A fitted model's guesses for possibly hypothetical materials.

Crystal & Space group & Case & Functional & Ionisation energy [eV] \\
\hline
orthorhombic CsGa₂SCl₄F & Pmc2₁ & (121) surface plane & ML-DFT-r2SCAN & 7.09 \\
tetragonal Sr₂GeVO₆ & I4/mmm & (101) surface plane & ML-r2SCAN+U+rVV10 & 4.38 \\